ML estimates for real and hypothetical materials (not simulated directly):

With ML-r2SCAN+rVV10 with HSE06 band edges, we obtain for P4/mmm Sr2Nb5O9(001) on Fm-3m Cs2TeCl6(100) (remark: this method failed a lab check) a p-type barrier height of 2.6 eV.
With ML-r2SCAN+rVV10 with HSE06 band edges, we obtain for TaN(10-11) (P-62m) on cubic NaF(100) (remark: this method failed a lab check) a p-type barrier height of 6.7 eV.